1. gallium(010)/calcium zirconate (001): ML-r2SCAN+rVV10 with HSE06 band edges electron barrier 1.61 eV